Neural-network predictions for possibly hypothetical materials.

| Crystal | Symmetry | Theory | Result |
|---|---|---|---|
| YZr2TiSi7 | P2 | ML-DFT (r2SCAN) | bulk modulus B0 123 GPa |
| Sn(SO4)2 | C2/c | ML-hybrid DFT (HSE06) | predicted bandgap energy 5.19 eV |